Estimated by a model fitted to DFT

estimated r²SCAN+rVV10 predicts that P63/mmc Tc(10-10) on P-4m2 AlInP2(112) [zincblende (110)] (remark: this method failed a lab check: work of separation) has a work of separation (WoS) of 2.61 J m-2.
estimated r²SCAN+rVV10 gives PbSe(100) with a Zr₉S₂(001) overlayer (remark: this method failed a lab check: work of separation) a work of separation (WoS) of 2.65 J m-2.
estimated r²SCAN+rVV10 gives R-3m RbSmSe2(10-14) on F-43m ZnS(110) a work of separation (WoS) of 0.37 J m-2.
estimated r²SCAN+rVV10 gives NdN(100) with a SrSnO₃(010) overlayer a work of separation (WoS) of 2.15 J m-2.
estimated r²SCAN+rVV10 predicts that R-3c ScBO3(10-11) on P63/mmc WS2(0001) has a work of separation (WoS) of 0.27 J m-2.
estimated r²SCAN+rVV10 gives NbPd₃(001) with an YbIn(111) overlayer a work of separation (WoS) of 2.96 J m-2.
estimated r²SCAN+rVV10 predicts that tetragonal PbTiO₃(210) with a PbSe(100) overlayer has a work of separation (WoS) of 0.85 J m-2.
estimated r²SCAN+rVV10 gives Sb(0001) with an Ir(100) overlayer a work of separation (WoS) of 2.39 J m-2.
estimated r²SCAN+rVV10 gives CoPt(001) with a Ni₅Ge₃(110) overlayer a work of separation (WoS) of 3.8 J m-2.
estimated r²SCAN+rVV10 predicts that R-3m PdCoO2(01-12) on Fd-3m SrPd2(111) has a work of separation (WoS) of 1.9 J m-2.
estimated r²SCAN+rVV10 predicts that TiRe(110) with a Ca(111) overlayer has a work of separation (WoS) of 2.41 J m-2.
estimated r²SCAN+rVV10 predicts that Fm-3m Cu(111) on P21/c Co2Al9(101) has a work of separation (WoS) of 2.98 J m-2.
estimated r²SCAN+rVV10 gives LuNbO₄(110) with a KBr(110) overlayer a work of separation (WoS) of 0.79 J m-2.
estimated r²SCAN+rVV10 predicts that Fd-3m LaRu2(111) on P63/mmc Zr2N2S(0001) (remark: this method failed a lab check: work of separation) has a work of separation (WoS) of 1.96 J m-2.
estimated r²SCAN+rVV10 gives ZrRh₃(111) with a Mo₃Al₂C(100) overlayer a work of separation (WoS) of 4.56 J m-2.
estimated r²SCAN+rVV10 gives I4/mcm Mo2B(211) on Fm-3m Rh(100) a work of separation (WoS) of 5.75 J m-2.
estimated r²SCAN+rVV10 gives ThGe(100) with a VB₂(101̄1) overlayer a work of separation (WoS) of 2.19 J m-2.
estimated r²SCAN+rVV10 gives YAlO₃(100) with a WC(101̄0) overlayer (remark: this method failed a lab check: work of separation) a work of separation (WoS) of 1.32 J m-2.
estimated r²SCAN+rVV10 predicts that YPO₄(100) with a GaGeTe(0001) overlayer has a work of separation (WoS) of 0.31 J m-2.
estimated r²SCAN+rVV10 gives Ba₃As₂O₈(011̄5) with a Pt(100) overlayer (remark: this method failed a lab check: work of separation) a work of separation (WoS) of 1.05 J m-2.
estimated r²SCAN+rVV10 predicts that ZrO₂(101) (tetragonal zirconia type) covered by Hf(0001) (remark: this method failed a lab check: a work of adhesion's change between two substrates) has an interfacial cleavage energy of 2.35 J m-2.
estimated r²SCAN+rVV10 gives Li(110) on Si-ended CoSi(111) (FeSi structure) (remark: this method has passed no lab check, and failed one on pairs that react) an interfacial cleavage energy of 2.6 J m-2.
estimated r²SCAN+rVV10 predicts that HgIn(101̄4) with a hexagonal Co(101̄0) overlayer has a work of separation (WoS) of 2.3 J m-2.
estimated r²SCAN+rVV10 gives P-3m1 TiSe2(0001) on P212121 BaSiO3(001) (remark: this method failed a lab check: work of separation) a work of separation (WoS) of 0.32 J m-2.